Sn2Au2Mg2Tb (R-3m) / ML-r2SCAN / shear modulus 31.7 GPa
SnCdAg2SeS3 (Cm) / ML-r2SCAN / shear modulus 13.6 GPa
Be8SrAs2P4 (Immm) / ML-r²SCAN+rVV10 / shear modulus 57 GPa
Hg2GeTe4 (I-42m) / ML-r2SCAN / shear modulus 12.5 GPa